Estimates for ideal, clean interfaces

Calculations on hexagonal Zr3Al3C5(0001) grown on trigonal GeO2(10-10) with ML-r2SCAN+rVV10 (remark: this method failed a lab check: work of separation) yield an ideal work of separation of 3.7 J/m².
With ML-r2SCAN+rVV10, we obtain for monoclinic BiO2(100) grown on monoclinic AlNbO4(20-1) an ideal work of separation of 0.6 J/m².
With ML-r2SCAN+rVV10, we obtain for tetragonal In(001) grown on cubic Rb2Se(111) (remark: this method failed a lab check: work of separation) an ideal work of separation of 0.5 J/m².
Calculations on hexagonal La(0001) grown on hexagonal YCo5(0001) with ML-r2SCAN+rVV10 yield an ideal work of separation of 3.6 J/m².
Calculations on tetragonal BaO2(110) grown on tetragonal AgGaSe2(110) with ML-r2SCAN+rVV10 yield an ideal work of separation of 0.4 J/m².
Calculations on hexagonal Pd2Ge(10-10) grown on cubic Cu3NbS4(100) with ML-r2SCAN+rVV10 (remark: this method failed a lab check: work of separation) yield an ideal work of separation of 1.3 J/m².
With ML-r2SCAN+rVV10, we obtain for cubic Fe(110) grown on cubic Sc2O3(110) (remark: this method failed a lab check: work of separation) an ideal work of separation of 1.3 J/m².
Calculations on Fm-3m LaH2(111) on Cmcm BaCu4S3(010) with ML-r2SCAN+rVV10 (remark: this method failed a lab check: work of separation) yield an ideal work of separation of 1.1 J/m².
With ML-r2SCAN+rVV10, we obtain for orthorhombic ZrGe(110) grown on orthorhombic NdGaO3(001) (remark: this method failed a lab check: work of separation) an ideal work of separation of 2 J/m².
With ML-r2SCAN+rVV10, we obtain for Sc(0001) on Al-ended AlB2(0001) (aluminium diboride structure) (remark: this method has passed no lab check, and failed one on pairs that react) an ideal work of separation of 3.1 J/m².
With ML-r2SCAN+rVV10, we obtain for P63/mmc MnSb(10-10) on Fm-3m SrS(100) (remark: this method failed a lab check: work of separation) an ideal work of separation of 0.4 J/m².
With ML-r2SCAN+rVV10, we obtain for P4/mbm Nb3Si2(110) on C2/m TaSb2(10-1) an ideal work of separation of 3.2 J/m².
Calculations on Fm-3m Rb2S(111) on Cmc21 Si2N2O(110) with ML-r2SCAN+rVV10 yield an ideal work of separation of 1.2 J/m².
Calculations on hexagonal MoP(0001) grown on orthorhombic PtF4(100) with ML-r2SCAN+rVV10 (remark: this method failed a lab check: work of separation) yield an ideal work of separation of 4.6 J/m².
Calculations on hexagonal Ta3AlC2(0001) grown on monoclinic InTaO4(110) with ML-r2SCAN+rVV10 (remark: this method failed a lab check: work of separation) yield an ideal work of separation of 2.7 J/m².
With ML-r2SCAN+rVV10, we obtain for P2/c InTaO4(010) on Fd-3m ZnAl2S4(100) an ideal work of separation of 1 J/m².